Surrogate-model predictions

{"compound": "film of orthorhombic Zr2Se(010) on cubic iridium(111)", "method": "ML-r²SCAN+rVV10", "interface separation energy [J/m^2]": 4.56}